According to ML-r²SCAN, the Sc-Mn-Pd compound ScMn₄Pd₁₅ (P4/mmm) has an estimated E_gap with SO coupling of 0.00 eV.
At the ML-HSE level, lithium silver bromide (Li₂AgBr₃) (Cc) shows an estimated E_gap with SO coupling of 4.16 eV.